| formula | space group | system | method | remark | result |
|---|---|---|---|---|---|
| Cmce P(010) on F-43m CuI(110) | - | - | ML-r2SCAN+rVV10 with HSE06 band edges | - | valence band step from CuI to P 0.65 eV |
| BiSc₂Se(11-26) slab | R-3m | - | ML-r2SCAN | - | surface energy per unit area 0.64 J/m^2 |
| Mg12NiIn3 | P4/mmm | - | ML-r2SCAN | - | plasma energy 6.17 eV |
| cubic copper(I) iodide (110)/orthorhombic K₂PtS₂(011) heterostructure | - | - | ML-r2SCAN+rVV10 with HSE06 band edges | - | valence band step from K₂PtS₂ to CuI -0.27 eV |
| PdRbCsH₂(10-17) slab | R3m | - | ML-r2SCAN+rVV10 | - | surface energy per unit area 0.26 J/m^2 |
| TlAsSe₂ | Cc | - | ML-HSE06 | - | estimated energy gap 1.46 eV |
| BiTi₁₃B₃SN₅ | P4/mmm | nitrogen vacancy diffusion, path: the easiest | ML-r2SCAN on a learned potential's paths | - | activation barrier for hopping 3.26 eV |
| iron(110) on a molybdenum disilicide (110) substrate | - | - | ML-r2SCAN+rVV10 | this method failed a lab check | reversible work per unit area to separate the interface into two free surfaces 4.47 J/m^2 |
| La2SiO5 | P21/c | F on O's site | ML-HSE06 | further charges may be stable | (0/−1) level relative to the valence band maximum 5.87 eV |
| Fm-3m YP(100) on Fd-3m HfW2(111) | - | - | ML-r2SCAN+rVV10 | this method failed a lab check | work per unit area to separate the interface into two free surfaces 2.93 J/m^2 |
| WSc₂N₄ | Fmm2 | - | ML-HSE06 | - | high-frequency relative permittivity 8.0 |
| glassy Ni₄₆Co₃₅Zr₁₉ | - | - | ML-r2SCAN | a learned potential made the glass; the modulus is about 15% above a fully relaxed glass's | E-modulus 128 GPa |
| glassy Fe₄₉Co₂₆B₂₅ | - | - | ML-r2SCAN | a learned potential made the glass | formation energy per atom -0.01 eV/atom |
| In₃Nb on top of hafnium oxide | - | - | ML-r2SCAN | a learned potential made the glass; this method failed a lab check | effective work function 3.98 eV |
| orthorhombic silver thioarsenate (010)/trigonal CaZn₂P₂(0001) heterostructure | - | - | ML-r2SCAN+rVV10 with HSE06 band edges | - | valence band step from CaZn₂P₂ to Ag₃AsS₄ -0.92 eV |
| AlGaAs₂ channel with an Y₀.₈Si₀.₂O₁.₆ dielectric | - | - | ML-r2SCAN with hybrid band edges | a learned potential made the glass; this method failed a lab check | conduction band offset (Y₀.₈Si₀.₂O₁.₆ relative to AlGaAs₂) 1.50 eV |
| Ga₃Nb₄Y₂C₃ | Cmcm | - | ML-r2SCAN | - | elastic shear modulus 96 GPa |
| ML molybdenum disulfide channel with a P₀.₆Hf₀.₄O₂.₃ dielectric | - | - | ML-r2SCAN with hybrid band edges | a learned potential made the glass; this method failed a lab check | conduction band offset (P₀.₆Hf₀.₄O₂.₃ relative to MoS₂) 2.70 eV |
| Si0.75Ge0.25/Si0.4375Ge0.46875Sn0.09375 on Si(001) | - | - | ML-HSE06 + spin-orbit coupling | this method failed a lab check | valence band step from Si₀.₄₃₇₅Ge₀.₄₆₈₇₅Sn₀.₀₉₃₇₅ to Si₀.₇₅Ge₀.₂₅ -0.56 eV |
| Pd₂Cu₂ScMg₂Eu | Cmcm | - | ML-r2SCAN | - | bulk modulus 75 GPa |
| sodium in aluminum at 750 K | - | - | ML-r2SCAN | - | Gibbs free energy of grain boundary segregation -0.77 eV |
| P4/nmm CuMnAs(001) on P-3m1 CaMg2Bi2(0001) | - | - | ML-r2SCAN+rVV10 with HSE06 band edges | this method failed a lab check | n-type SBH 0.54 eV |
| In₂MgCaCl₆ | R-3 | temp. 300 K | ML-r2SCAN+rVV10 | - | isotopically pure lattice thermal conductivity 0.51 W/(m·K) |
| In₂Pt₃Rh | Pmc2₁ | - | ML-r2SCAN | - | plasma energy 3.22 eV |
| largely disordered Zr₃Zn on top of alumina, interfacial oxygen 4.5 nm⁻² | - | - | ML-r2SCAN | a learned potential made the glass; this method failed a lab check | effective work function 3.65 eV |
| CaGe₂O₅ | R3m | - | ML-r2SCAN | - | bulk modulus 158 GPa |
| BeLaGe | P6₃/mmc | - | ML-r2SCAN | - | bulk resistivity at room temperature 39.2 μΩ·cm |
| Zn₄HgTe₅ | P3m1 | - | ML-HSE06 | - | high-frequency relative permittivity 7.82 |
| 74SiO₂–26CaO glass (mol%) | - | - | ML-r2SCAN+rVV10 | a learned potential made the glass | dens. 2.52 g/cm3 |
| cubic Nb₃Al₂C(100)/wurtz-stannite Cu₂HgSiS₄(110) stack | - | - | ML-r2SCAN+rVV10 with HSE06 band edges | this method failed a lab check | n-type SBH 0.63 eV |
| interface of β-Al₁.₂₅In₀.₂₅Ga₀.₅O₃ with β-(In₀.₂₅Ga₀.₇₅)₂O₃, pseudomorphic on β-Ga₂O₃(010) | - | - | an ML model of a dielectric-dependent hybrid + spin-orbit coupling | this method failed a lab check | conduction band step from β-Al₁.₂₅In₀.₂₅Ga₀.₅O₃ to β-In₀.₅Ga₁.₅O₃ -1.24 eV |
| 55.6SiO₂–16Al₂O₃–21BaO–7.4B₂O₃ glass (mol%) | - | - | ML-r2SCAN+rVV10 | a learned potential made the glass | formation energy per atom -3.07 eV/atom |